Mg0.0625Zn0.9375O/AlN on ZnO(10−10) by ML-HSE06 + SOC (remark: this method failed a lab check) → electron barrier from the first layer into the second 1.4 eV